Estimates for ideal, clean interfaces

We ran surrogate r2SCAN+rVV10 on P63/mmc Cr2AlC(10-10) on Fm-3m YSb(100) and found that its work of separation (WoS) is 1.33 J/m².

When Fd-3m HfW2(100) on Fm-3m CsF(100) is calculated with surrogate r2SCAN+rVV10 (remark: this method failed a lab check: work of separation), the work of separation (WoS) is 1.06 J/m².

When tetragonal zirconia(100)/zirconium germanate (001) is calculated with surrogate r2SCAN+rVV10, the work of separation (WoS) is 1.2 J/m².

When ScPt3(111)/rhodium monotelluride (10-10) is calculated with surrogate r2SCAN+rVV10, the work of separation (WoS) is 1.95 J/m².